Surrogate-model predictions

ML-HSE06 predicts that W(i) in the 0 charge state in ZnSe (F-43m) (zinc-blende) has a migration energy of 1.14 eV.